Estimates, from a fitted model

Columns: ML-estimated high-frequency relative permittivity; ML-estimated volume per atom [Å³ per atom]; ML-estimated band gap [eV]; ML-estimated highest zone-center phonon frequency [cm⁻¹]; ML-estimated melting point T_m [kelvin]
Si3Sb4: 16.6 27.7 0.68 390 816
Sr3Tl2Br8: 3.55 34.0 3.94 149 818
FeEu2S4: 8.1 22.2 1.17 353 1600
ScBr3 (scandium bromide): 3.78 30.5 3.95 283 1009
Tl2CdGeS4: 6.6 25.2 2.27 392 935
Cs2ZnO2: 3.27 23.0 3.82 572 1000
CsMgF3: 2.07 16.58 10.45 460 1124
ZrI0.775Cl2.325: 6.2 30.0 1.26 358 771
Re3P7: 18.0 14.59 0.61 532 1933
Te0.1S0.9F6: 1.75 13.81 7.97 1147 144
Pb3ZnNb2O9 (lead zinc niobate): 5.9 13.55 3.24 798 1418
IrTeS: 15.3 19.95 0.73 366 1540
TlZn2O2: 6.1 15.09 1.94 505 1144
K2RbTeIBr6: 3.77 36.4 2.03 208 720
Ba3CaTi4O12: 5.3 12.48 3.39 722 1809
cubic perovskite rubidium copper trifluoride: 2.73 14.15 3.30 451 1080